Surrogate-model predictions for real and hypothetical materials (not first-principles results).

Calculations on FeBrCl2 [C2/c, #15] with ML-r2SCAN+U+rVV10 and HSE06 yield an optical dielectric constant of 3.90.